# ML estimates for materials that may not exist (not first-principles results)

Calculations on MgSn2Pt in #225 with ML-r²SCAN yield a lowest plasmon of 14.1 eV.